## K4BN2Cl (I213)
ML-DFT (r2SCAN) results
estimated band gap E$_{g}$: 1.95 eV

## amorphous Fe92Zn8 oxide
ML-r²SCAN with HSE06's shift results
remark: a learned potential made the glass; this method failed a lab check
estimated Tauc band gap: 3.74 eV

## orthorhombic Na$_{4}$V$_{4}$InF$_{17}$ (Pbcm)
ML-HSE06, on the structure from r²SCAN+U results
ε$_{inf}$: 2.43

## orthorhombic AgHg$_{2}$BS$_{4}$ (Pmn2$_{1}$), vacancy on the sulfur sublattice, Δμ at the growth limit of lowest defect ΔH$_{f}$
ML-r²SCAN with HSE06 band edges results
remark: further charges may be stable
formation energy for E$_{F}$ in the middle of the band gap: 0.75 eV

## rhombohedral Y$_{6}$Te$_{3}$S$_{2}$ (R-3m)
ML-r²SCAN+rVV10 results
estimated band gap E$_{g}$: 0.00 eV

## H-terminated diamond (001) with a ZrGa$_{2}$ overlayer
ML-r²SCAN with HSE06 band edges results
remark: this method failed a lab check
φ$_{Bn}$: 4.82 eV

## orthorhombic TlTaS$_{3}$ (Pnma), gadolinium substituting for thallium
ML-r²SCAN with HSE06 band edges results
remark: further charges may be stable; 4f levels left out
(+1/0) thermodynamic transition level above the valence band edge: 1.10 eV

## C10H15I5O2 (P-1)
ML-r²SCAN+rVV10 results
hole mass: 2.86 m_0

## orthorhombic Na$_{3}$GaP$_{2}$ (112) surface (Ibam), from the bulk band edges
ML-hybrid DFT (HSE06) results
IP: 3.39 eV

## orthorhombic Ba$_{3}$PdAu (Amm2)
ML-DFT (r2SCAN) results
formation energy from the elements: -0.55 eV per atom

## tetragonal Na$_{2}$HgO$_{2}$ (I4/mmm), fluorine substituting for oxygen
ML-hybrid DFT (HSE06) results
remark: further charges may be stable
(+1/0) thermodynamic transition level above the valence band edge: 1.63 eV

## monoclinic BaCuInP$_{2}$ (C2/m)
ML-DFT (r2SCAN) results
electronic contribution to the dielectric constant from r2SCAN: 11.0